Sr4GeAs4 (space group P42/nmc) / ML-r2SCAN+rVV10 / universal elastic anisotropy (A_U) 0.204
cobalt aluminum selenide CoAl₂Se₄ (space group No. 166) / ML-r2SCAN+rVV10 / universal elastic anisotropy (A_U) 2.06
Mo₃Pd₂₅In₄ intermetallic (space group No. 225) / ML-r2SCAN / universal elastic anisotropy (A_U) 0.35
YSr₆Ti₂ intermetallic (space group No. 12) / ML-r2SCAN / universal elastic anisotropy (A_U) 1.21
zinc gallium telluride Zn₃Ga₂Te₆ (space group No. 5) / ML-r2SCAN+rVV10 / universal elastic anisotropy (A_U) 0.51
LaMg₄Pt₂ intermetallic (space group No. 65) / ML-r2SCAN / universal elastic anisotropy (A_U) 0.57
ScNi₂Cu₃ intermetallic (space group No. 191) / ML-r2SCAN / universal elastic anisotropy (A_U) 0.112
magnesium lutetium ruthenium oxide Mg₂LuRuO₆ (space group No. 14) / ML-r2SCAN / universal elastic anisotropy (A_U) 0.237
AgHf₄NiRh₄Y₂ (space group No. 99) / ML-r2SCAN / universal elastic anisotropy (A_U) 0.36
La4Au3Al (space group P4/mmm) / ML-r2SCAN / universal elastic anisotropy (A_U) 0.253
EuIrHg₃ intermetallic (space group No. 107) / ML-r2SCAN / universal elastic anisotropy (A_U) 1.36
Ni₂AuAl intermetallic (space group No. 123) / ML-r2SCAN / universal elastic anisotropy (A_U) 0.82
scandium zirconium oxide Sc₂ZrO₅ (space group No. 36) / ML-r2SCAN / universal elastic anisotropy (A_U) 0.50
Fe₅Ga₆Hf₆Ir₄Pd₇Pt₂ (space group No. 189) / ML-r2SCAN / universal elastic anisotropy (A_U) 0.226
Au₂CuLaRh₂Zr₃ (space group No. 38) / ML-r2SCAN / universal elastic anisotropy (A_U) 0.39
iron cobalt germanide Fe₂CoGe₂ (space group No. 12) / ML-r2SCAN / universal elastic anisotropy (A_U) 0.90
Sr₄PdGa₁₂ intermetallic (space group No. 65) / ML-r2SCAN / universal elastic anisotropy (A_U) 0.262
LaYHf₂Ag₄ intermetallic (space group No. 166) / ML-r2SCAN / universal elastic anisotropy (A_U) 0.99
potassium bismuth bromide KBi₂Br₇ (space group No. 2) / ML-r2SCAN+rVV10 / universal elastic anisotropy (A_U) 1.19
GaTa4Ag3 (space group P63/mmc) / ML-r2SCAN / universal elastic anisotropy (A_U) 0.86
lanthanum iron cobalt phosphide LaFeCoP₂ (space group No. 119) / ML-r2SCAN / universal elastic anisotropy (A_U) 0.63
CLiN₅O₂ (space group No. 14) / ML-r2SCAN / universal elastic anisotropy (A_U) 2.9
VMnCoTa intermetallic (space group No. 47) / ML-r2SCAN / universal elastic anisotropy (A_U) 0.175
calcium platinum germanide Ca₃Pt₂Ge₄ (space group No. 12) / ML-r2SCAN / universal elastic anisotropy (A_U) 0.61
iridium gallium germanide Ir₃Ga₄Ge₃ (space group No. 229) / ML-r2SCAN / universal elastic anisotropy (A_U) 0.172
SrLaZr₁₀ intermetallic (space group No. 47) / ML-r2SCAN / universal elastic anisotropy (A_U) 0.56
ScBi₂Ru₃ intermetallic (space group No. 123) / ML-r2SCAN / universal elastic anisotropy (A_U) 0.45
PdZr₂Fe₃ intermetallic (space group No. 123) / ML-r2SCAN / universal elastic anisotropy (A_U) 1.56
MgPdInSn intermetallic (space group No. 156) / ML-r2SCAN / universal elastic anisotropy (A_U) 0.46
SrCa₂MgIn₄ intermetallic (space group No. 166) / ML-r2SCAN / universal elastic anisotropy (A_U) 2.36
Zr₄Rh₃Cu intermetallic (space group No. 36) / ML-r2SCAN / universal elastic anisotropy (A_U) 0.90
Ac₃In₄Ga₂ intermetallic (space group No. 63) / ML-r2SCAN / universal elastic anisotropy (A_U) 0.30